# Learned estimates of DFT results for possibly hypothetical materials (not calculations)

[ML-r2SCAN+rVV10 with HSE06 band edges] P4/mmm SrNb4O6(001) on P63/mmc WSe2(0001) (remark: this method failed a lab check): Schottky barrier to the conduction band = 0.24 eV
[ML-r2SCAN+rVV10] a-(ZrO2)0.503(BaO)0.404(Ga2O3)0.093 (remark: a learned potential made the glass): formation energy = -3.25 eV/atom
[ML-HSE06 + spin-orbit coupling] interface of Sn0.375Ge0.625 with Si0.625Ge0.375 on Ge(110) (remark: this method failed a lab check): band offset VBM(Sn0.375Ge0.625) − VBM(Si0.625Ge0.375) = 0.75 eV
[ML-r2SCAN+rVV10] cubic NaSnCl3 (sodium trichlorostannate) (Pm-3m), (100) slab: surface energy per unit area = 0.12 J/m²